Q: What does ML-HSE06 give for Pb₂BeSi₂O₇ [C2/c]?
A: The predicted band gap is 4.57 eV.

Task: estimate the ML-r2SCAN result for molybdenum trioxide (MoO₃) [Amm2].
Answer: mean linear thermal expansion at 300 K 9.8 ppm/K